Rough figures, taken from calculations and perturbed at random.

In approximate r²SCAN with HSE06 band edges, the Schottky barrier to the valence band associated with TiGe2/ZnO (000-1) (remark: this method failed its lab check) is about 2.22 eV.
Entry for amorphous Si0.5Y0.5O1.27N0.32 on GaN (remark: a learned potential made the glass): approximate r²SCAN with hybrid band edges valence band offset (hole barrier) = about 0.4 eV.
Next is a Tc (0001) contact to SnSe (100) [Pnma] (remark: this method failed a lab check: a barrier's change between two metals on one substrate), where approximate r²SCAN+rVV10 with HSE06 band edges puts the Schottky barrier to the valence band at 0.1 eV.
The approximate r²SCAN+rVV10 with HSE06 band edges functional places the Schottky barrier to the valence band for a BaPd (010) contact to ScBO3 (10-14) (remark: this method failed a lab check: a barrier's change between two metals on one substrate) at about 5.06 eV.
We report the approximate r²SCAN with HSE06 band edges Schottky barrier to the valence band for NiGe/c-BN (001) (remark: this method failed its lab check) as about 2.4 eV.
If approximate r²SCAN with HSE06 band edges is used for VPt2/ZnSe (001) (remark: this method failed its lab check), the resulting Schottky barrier to the valence band is about 0.8 eV.
For TiP/4H-SiC (000-1) (remark: this method failed its lab check), approximate r²SCAN with HSE06 band edges gives the Schottky barrier to the valence band as about 1.6 eV.
Approximate r²SCAN with HSE06 band edges | IrSi/Si (100) (remark: this method failed its lab check) | Schottky barrier to the valence band | 0.2 eV
As for HfH2/3C-SiC (100) (remark: this method failed its lab check), the Schottky barrier to the valence band with approximate r²SCAN with HSE06 band edges comes out at 1.7 eV.
The approximate r²SCAN+rVV10 with HSE06 band edges data give the Schottky barrier to the valence band for Fm-3m YP(100) on I-43d Th3P4(100) (remark: this method failed a lab check: a barrier's change between two metals on one substrate) as 0.03 eV.
Approximate r²SCAN with hybrid band edges valence band offset (hole barrier) for a-Al2Ti2O7 deposited on SiGe3 (remark: a learned potential made the glass; this method failed its lab check): about 3.05 eV.
Modelling a-Al0.5Si0.5O1.07N0.46 deposited on Ga2AsP (remark: a learned potential made the glass; this method failed its lab check) with approximate r²SCAN with hybrid band edges, one finds that the valence band offset (hole barrier) is 2.00 eV.
